Predictions of a model fitted to DFT for possibly hypothetical materials.

Calculations on YCu2 on 4H-SiC(0001) with ML-r2SCAN meta-GGA yield an interfacial energy σ of 1.21 J m-2.
With ML-r2SCAN meta-GGA, we obtain for the Pt2Si/SiGe (001) interface an interfacial energy σ of 0.57 J m-2.
With ML-r2SCAN meta-GGA, we obtain for NbGe2 on InGaP2(001) an interfacial energy σ of 0.95 J m-2.
With ML-r2SCAN meta-GGA, we obtain for the HfSi2/GaAs (001) interface an interfacial energy σ of 0.21 J m-2.
With ML-r2SCAN meta-GGA, we obtain for the ScPd2Ga/Si (111) interface an interfacial energy σ of 0.19 J m-2.
Calculations on the Mo/BeTe (110) interface with ML-r2SCAN meta-GGA yield an interfacial energy σ of 1.62 J m-2.
With ML-r2SCAN meta-GGA, we obtain for the YZn/AlGaSb2 (110) interface an interfacial energy σ of -0.65 J m-2.
With ML-r2SCAN meta-GGA, we obtain for NbSi2 on AlGaN2(0001) an interfacial energy σ of 1.84 J m-2.
With ML-r2SCAN meta-GGA, we obtain for the YIr/O-terminated diamond (111) interface an interfacial energy σ of -5.65 J m-2.
Calculations on the TiCu2Al/c-BN (110) interface with ML-r2SCAN meta-GGA yield an interfacial energy σ of 3.28 J m-2.
With ML-r2SCAN meta-GGA, we obtain for the ScSn2/InGaAs2 (001) interface an interfacial energy σ of -0.09 J m-2.
Calculations on the ZrC/diamond (001) interface with ML-r2SCAN meta-GGA yield an interfacial energy σ of 4.44 J m-2.
Calculations on the TaGe2/O-terminated diamond (110) interface with ML-r2SCAN meta-GGA yield an interfacial energy σ of -0.95 J m-2.
With ML-r2SCAN meta-GGA, we obtain for the Zr5Pb3/AlGaN2 (10-10) interface an interfacial energy σ of 0.13 J m-2.
Calculations on the IrGe/CdZnTe2 (001) interface with ML-r2SCAN meta-GGA yield an interfacial energy σ of 1.04 J m-2.
Calculations on the V3Rh/Si (111) interface, with interfacial As with ML-r2SCAN meta-GGA yield an interfacial energy σ of 0.15 J m-2.
Calculations on the Zr3Ir/3C-SiC (001) interface with ML-r2SCAN meta-GGA yield an interfacial energy σ of 1.19 J m-2.
Calculations on TaIr on ZnS(001) with ML-r2SCAN meta-GGA yield an interfacial energy σ of 1.25 J m-2.
With ML-r2SCAN meta-GGA, we obtain for the Ru/AlGaN2 (000-1) interface an interfacial energy σ of 2.57 J m-2.
Calculations on the Li/AlN (0001) interface with ML-r2SCAN meta-GGA yield an interfacial energy σ of 1.26 J m-2.
Calculations on Zr2Si on Ga2AsP(001) with ML-r2SCAN meta-GGA yield an interfacial energy σ of 0.09 J m-2.
Calculations on the CoZn13/InGaAs2 (001) interface with ML-r2SCAN meta-GGA yield an interfacial energy σ of 0.67 J m-2.
Calculations on the PdCu3/ZnSe (110) interface with ML-r2SCAN meta-GGA yield an interfacial energy σ of 1.05 J m-2.
Calculations on the W2B/Si (001) interface, with interfacial As with ML-r2SCAN meta-GGA yield an interfacial energy σ of 1.61 J m-2.